Machine-learning estimates, not calculations

estimated r2SCAN+rVV10 gives the P63/m Ti3Se4 (10-10)/R32 Ni3S2 (01-12) interface an interfacial work of separation of 2.09 J/m².
estimated r2SCAN+rVV10 gives R-3m SrUO4(01-12) on P-1 Bi4O7(010) an interfacial work of separation of 0.57 J/m².
estimated r2SCAN+rVV10 predicts that the R-3m SnSb2Te4 (0001)/I-42d CaGeN2 (001) interface has an interfacial work of separation of 0.61 J/m².
estimated r2SCAN+rVV10 predicts that Pm-3m TbMg(111) on Fd-3m LuRh2(111) has an interfacial work of separation of 3.88 J/m².
estimated r2SCAN+rVV10 predicts that Pm-3m ZrRh3(110) on Fm-3m Co(111) has an interfacial work of separation of 3.87 J/m².
estimated r2SCAN+rVV10 gives Fm-3m Al(100) on Fm-3m KBr(100) (remark: this method failed a lab check: work of separation) an interfacial work of separation of 0.24 J/m².
estimated r2SCAN+rVV10 predicts that the Pm-3m Sc3InN (100)/Fd-3m MgCu2 (100) interface has an interfacial work of separation of 2.56 J/m².
estimated r2SCAN+rVV10 gives the P6/mmm BaAg5 (0001)/P63/mmc Ru (0001) interface an interfacial work of separation of 2.68 J/m².
estimated r2SCAN+rVV10 gives the Cmcm SrSn (001)/Pmn21 Cu3AsS4 (010) interface (remark: this method failed a lab check: work of separation) an interfacial work of separation of 1.46 J/m².
estimated r2SCAN+rVV10 predicts that Cu (001) on top of Ca-terminated orthorhombic perovskite-structured CaTiO3 (010) (remark: this method failed a lab check: a work of adhesion's change between two substrates) has an interfacial work of separation of 0.95 J/m².
estimated r2SCAN+rVV10 predicts that the R-3m CaCN2 (01-12)/Ibam Ba2ZnBi2 (011) interface has an interfacial work of separation of 0.4 J/m².
estimated r2SCAN+rVV10 gives the I41/a CaWO4 (101)/Pnnm FeAs2 (001) interface an interfacial work of separation of 0.77 J/m².